Estimates, from a fitted model

Columns: ML-estimated highest phonon frequency [cm-1]; ML-estimated characteristic Debye temperature [K]
H0.5VO1.7S0.3 [Fdd2] 1496 520
TaCoCu₄O₈ (tantalum cobalt copper oxide) 747 390
Ag₃Na₄CNO₄ 1500 260
NbBi [I41md] 213 240
Nd₀.₂Ga₀.₈FePbAuO₆ 688 320
Sr2Y2ZrO7 721 490
Nb₅Se₆ (niobium selenide) 296 270
GdFe3(GaO3)4 730 550
CuC₁₂ (copper carbide) 1622 820
Cs₂SeI₆ [Fm3̄m, cubic] 186 100
Ni₂PN₃ 995 650
KHgH₃ (potassium mercury hydride) 1544 180
BaMnH₉ (barium manganese hydride) [P6₃/mmc, hexagonal] 2018 350
Ag₂CoNiO₄ (silver cobalt nickel oxide) 618 310
PdNCl 1097 200
Pt₀.₇Fe₀.₃N₂ (platinum iron nitride) 1000 480
Sc₃AlB (scandium aluminum boride) 522 480
NdOGe 454 310
Yb-Bi compound Yb₃Bi₄ 141 150
Pb₂BaTeO₆ 702 260
Cd2SnS4 347 230
PrTiS₃ (praseodymium titanium sulfide) [Pnma, orthorhombic] 363 330
Ga₂TiO₅ (gallium titanium oxide) 835 580
Sr₀.₉₇Ba₀.₀₃GeOS₂ 776 290
GdC₃N₃Cl₆ 1597 190
Zr(SeO4)2 [P213] 1023 380
K₂NaGa₀.₉₈Cr₀.₀₂F₆ [Fm3̄m, cubic] 548 400
Tl2ReF6 [P-3m1] 589 160
H₃YTe₂O₉ 1950 400
RbCoO₂ (rubidium cobalt oxide) 698 310
TmPbO₃ (thulium lead oxide) 603 320
Si₀.₉Al₀.₁O₁.₉₇₂H₀.₀₁₆ 1236 620